Estimates only: a machine-learned model predicted what each named method would give, and no value below is a calculation or measurement. Some random noise has been added.

Within the ML-r2SCAN approximation, the interfacial segregation energy for Mg on the Si sublattice at an interface site in the amorphous Zr0.9Y0.1O1.95/Si(001) stack (remark: an idealized interface; a learned potential made the glass) takes the value -2.0 eV.
Our ML-HSE06 estimate of the pair stabilization energy (energy saved by combining two neutral defects into a neutral complex) for the 1NN complex of the O vacancy with the F interstitial in Y2O3 is 6.9 eV.
Next is the 1NN complex of an extra Co atom between lattice sites with the N-on-Si substitution in SiGe, ordered as zinc blende (the real alloy is random), where ML-HSE06 puts the pair binding strength (energy by which the neutral pair lies below its separate neutral constituents) at 1.3 eV.
ML-HSE06 predicts the pair stabilization energy (energy saved by combining two neutral defects into a neutral complex) for SiGe (F-43m) containing Sn occupying one Ge site and the Ca_Ge substitutional defect as nearest neighbours to be 0.1 eV.
The entry for Os(0001) bonded to ε-TaN-type TaN(10-11) with 12.6 atoms/nm² of S in between (remark: this method has passed no lab check, and failed one on pairs that react) records the ML-r2SCAN+rVV10 interfacial work of separation as 3.1 J/m².
For the nearest-neighbour pair of Y at a site normally held by Si and substitutional Cd in Si (Fd-3m), the binding energy (energy released when two neutral defects form a neutral pair) at the ML-HSE06 level of theory is about 2.02 eV.
Using ML-r2SCAN, we find that the work of separation (relaxed separated slabs minus the joined interface, per unit area, with the impurity on its preferred side) for a layer of Cu(001) on a substrate of VSi-ended A15-type V3Si(001) with F at 5.7 atoms per nm² sandwiched between them (remark: not checked against measurements) is about 0.70 J/m2.
The work of separation that ML-r2SCAN assigns to the interface between Cu(111) and Ru-ended RuSi(111) (caesium chloride structure) containing B at an areal density of 6.8 nm^-2 (remark: not checked against measurements) is 2.9 J/m2.
System: the nearest-neighbour configuration of Zr at a site normally held by Ga and Bi occupying one Sb site in GaSb; functional: ML-HSE06; neutral complex binding energy: about 0.5 eV.
If ML-HSE06 is used for a single Ti interstitial trapped by a vacant site bordered by three Zn in substitutional positions in germanium, the resulting trapping energy (energy released when the neutral cluster binds one more neutral interstitial) is 1.8 eV.
Within ML-r2SCAN+rVV10, the interfacial work of separation (both surfaces relaxed, impurity retained by the one that binds it more strongly) for an overlayer of Cr(110) on NiGe(210) (MnP structure) with S at 0.25 monolayer coverage at the buried interface (remark: this method has passed no lab check, and failed one on pairs that react) comes to 1.83 J/m2.
ML-HSE06 predicts the pair binding energy for bulk 2H-MoS2 with a single Zr interstitial sitting right next to the S monovacancy (remark: all defects neutral) to be about 2.2 eV.
Modelling a single Ag atom replacing Ge as a nearest neighbour of one vanadium atom in an interstitial position in SiGe, ordered as zinc blende (the real alloy is random) (remark: all defects neutral) with ML-HSE06, one finds that the defect-defect binding energy is 1.8 eV.
For a complex of the O_i defect and one Sn atom in place of a host Ti atom at nearest-neighbour separation in rutile TiO2 (remark: all defects neutral), the pairwise binding energy at the ML-HSE06 level of theory is -0.05 eV.
We consider Sc5Si3 on Ge(001) with substitutional Bi at the interface (remark: an idealized interface), for which the ML-r2SCAN interfacial segregation energy is -2.1 eV.
